A fitted model's guesses for possibly hypothetical materials:

Sr₂GaSbO₆ (space group P2₁/c, #14) by ML-r²SCAN -> mean electron mass 0.33 electron masses
In3TaO7 (space group P4122) by ML-r²SCAN -> mean electron mass 0.30 electron masses
Ba₂NbF₈ (space group R3c, #161) by ML-r²SCAN -> mean electron mass 22.6 electron masses
Ni3CaO4 (space group P2) by ML-HSE06 with spin-orbit coupling where it matters, over all directions -> mean electron mass 2.15 electron masses
NaMg₂MnO₄ (space group Pmn2₁, #31) by ML-r2SCAN+U -> mean electron mass 3.9 electron masses
CsNF₆ (space group R3̄m, #166) by ML-r²SCAN -> mean electron mass 2.04 electron masses
TiPO₄·H₂O (space group C2/c, #15) by ML-r2SCAN+U -> mean electron mass 5.2 electron masses
CsRb₃Mg₁₆Sb₈As₄ (space group P4/mmm, #123) by ML-r2SCAN+rVV10 -> mean electron mass 0.36 electron masses
Ag₂CoZr₂S₆ (space group C2/m, #12) by ML-r²SCAN -> mean electron mass 2.09 electron masses
NaLiTa₂O₄ (space group P3̄m1, #164) by ML-r²SCAN -> mean electron mass 1.69 electron masses
MoO(SO4) (space group P21/m) by ML-r2SCAN+U -> mean electron mass 1.78 electron masses
Mg₂As₄O₁₂·8H₂O (space group P1̄, #2) by ML-r²SCAN -> mean electron mass 0.53 electron masses
Sr₂La₂MgTi₃O₁₂ (space group R3̄m, #166) by ML-r²SCAN -> mean electron mass 1.13 electron masses
GeNb₂O₇ (space group Cm, #8) by ML-HSE06 with spin-orbit coupling where it matters, over all directions -> mean electron mass 0.95 electron masses
NaInSnS₄ (space group Pnma, #62), carriers: electrons by ML-HSE06 with spin-orbit coupling where it matters -> mean electron mass 0.36 electron masses
trivanadium heptoxide (space group Cm, #8) by ML-HSE06 -> mean electron mass 2.63 electron masses
Sr₂Mg₂Sb₂O (space group P6₃/mmc, #194) by ML-r²SCAN -> mean electron mass 0.33 electron masses
BaRaB₄S₈ (space group Pc, #7) by ML-r2SCAN+rVV10 -> mean electron mass 1.70 electron masses
Cr(SeO3)F (space group C2/c) by ML-r²SCAN -> mean electron mass 1.78 electron masses
Li2Ge2S5 (space group P4122) by ML-r2SCAN+rVV10 -> mean electron mass 0.76 electron masses
Cs2NpBr2Cl4 (space group I4/mmm) by ML-r2SCAN+rVV10 -> mean electron mass 12.4 electron masses
Li₁₂H₂₄Ir₃Rh (space group R3m, #160) by ML-r²SCAN -> mean electron mass 0.85 electron masses
AuPaBr₆ (space group P1̄, #2) by ML-r2SCAN+rVV10 -> mean electron mass 12.9 electron masses
Sr6H3S4F (space group I213) by ML-r²SCAN -> mean electron mass 1.55 electron masses
Cs₂MnSb₂Se₆ (space group Cmmm, #65) by ML-r2SCAN+rVV10 -> mean electron mass 0.38 electron masses
Cs₂Ta₂Br₃Cl₉ (space group Cc, #9) by ML-r2SCAN+rVV10 -> mean electron mass 3.9 electron masses
Li8Si3GePb2Se12 (space group P1) by ML-r2SCAN+rVV10 -> mean electron mass 0.63 electron masses
La₃In₅NbO₁₄ (space group C2, #5) by ML-r²SCAN -> mean electron mass 0.48 electron masses
C₁₃H₁₀NO₂P (space group C2, #5) by ML-r2SCAN+rVV10 -> mean electron mass 5.8 electron masses
cadmium metavanadate (space group P3̄1m, #162) by ML-r²SCAN -> mean electron mass 2.06 electron masses
Zn₃Mg₂O₇ (space group Cmc2₁, #36) by ML-r2SCAN+U -> mean electron mass 1.37 electron masses
Ba2ZrSeS3 (space group Immm) by ML-r2SCAN+rVV10 -> mean electron mass 0.28 electron masses